Estimates, from a fitted model

# ML-estimated χ [electron-volts]; ML-estimated fundamental gap [eV]; ML-estimated melting point [K]; ML-estimated bulk modulus K [GPa]; ML-estimated formation enthalpy [eV atom⁻¹]
GeO | 3.72, 1.97, 1023, 39.6, -1.41
bismuth sulfide (Bi₀.₁S₀.₉) | 4.01, 1.85, 549, 15.3, -0.09
barium calcium gallium nitride (Ba₂.₉₉Ca₀.₀₁Ga₂N₄) | 1.01, 2.10, 1496, 80, -0.77
Be2SmInS5 | 4.04, 2.56, 1434, 69, -1.39
zinc tin nitride (Zn₁.₅Sn₀.₅N₂) | 4.33, 1.43, 1579, 147, -0.12
SiH₆CBr₃N | 2.39, 4.30, 402, 9.5, -0.55
BaNa2HfSe4 | 2.66, 2.70, 1358, 26.8, -1.66
ZrTa4O12 | 4.21, 4.24, 2022, 180, -3.20
H₆C₂SeOCl₂ | 2.91, 3.86, 327, 10.2, -0.38
Al₄CdSb₄Se | 3.92, 1.63, 1264, 56, -0.37
europium aluminum indium antimonide (Eu₃Al₀.₉₄In₀.₀₆Sb₃) | 3.05, 0.56, 1500, 40.7, -1.06